Estimated by a model fitted to DFT

## w-AlN, Zn–Y defect pair (Zn_{Al}–Y_{Al})
estimated HSE06 results
E_bind (positive = bound) for Y_{Al}[0] + Zn_{Al}[0] → (Y_{Al}–Zn_{Al})[0]: 0.16 eV

## HfO2 (Pca21), Sr on Hf's site next to interstitial Be
ML-predicted HSE06 results
E_bind (positive = bound) for neutral pair from neutral constituents: 7.37 eV

## wurtzite GaN, Ga–F defect pair (Gaᵢ–F_{N})
surrogate HSE06 results
E_bind (positive = bound) for F_{N}[+2] + Gaᵢ[+3] → (F_{N}–Gaᵢ)[+5]: -2.47 eV

## HfZrO₄ (Pc), Ca–Al defect pair (Ca_{Hf}–Al_{Hf}), an ordered alloy
ML-estimated HSE06 results
E_bind (positive = bound) for Al_{Hf}[−1] + Ca_{Hf}[0] → (Al_{Hf}–Ca_{Hf})[−1]: 1.22 eV

## CuAu-I ordered InGaAs₂ (P-4m2), N–Sn defect pair (Nᵢ–Sn_{In}), an ordered alloy
estimated HSE06 results
E_bind (positive = bound) for Sn_{In}[+1] + Nᵢ[0] → (Sn_{In}–Nᵢ)[+1]: 0.19 eV

## 4H-SiC (P6₃mc), F–I defect pair (Fᵢ–I_{Si})
ML-predicted HSE06 results
E_bind (positive = bound) for I_{Si}[−1] + Fᵢ[−1] → (I_{Si}–Fᵢ)[−2]: 0.37 eV

## zircon-type HfSiO₄, Co–W defect pair (Coᵢ–W_{Si})
estimated HSE06 results
E_bind (positive = bound) for W_{Si}[+2] + Coᵢ[+1] → (W_{Si}–Coᵢ)[+3]: -0.6 eV

## InGaZnO4 (P2/m), Na on Ga's site next to a vacancy of In, an ordered alloy
surrogate HSE06 results
E_bind (positive = bound) for neutral pair from neutral constituents: 1.65 eV